# Learned estimates of DFT results for possibly hypothetical materials (not simulated directly)

| formula | space group | system | theory | E_form [eV] |
|---|---|---|---|---|
| Sn2Ir5 | Cccm | neutral missing Ir atom, under iridium-rich conditions | ML-r2SCAN meta-GGA | 0.13 |